tetragonal RaRb2Br4 [I-42d] | ML-r2SCAN+rVV10 | formation energy per atom: -2.23 eV atom⁻¹